A fitted model's guesses for real and hypothetical materials (not calculations)

| Compound | Space group | Theory | Result |
|---|---|---|---|
| ordered LaRuGe₀.₅Sn₀.₅ | Cm | ML-r²SCAN | bulk over shear modulus 2.07 |
| C₁₈H₂₆ | Pm | ML-r²SCAN | Poisson ratio 0.288 |
| BaAl₂GaTi | I4mm | ML-r²SCAN | interband ε2 (0.5 eV) 33.6 |
| BaSrCuGe₂Si | Fmmm | ML-r²SCAN | sunlight absorbed by an opaque piece 58.1 % |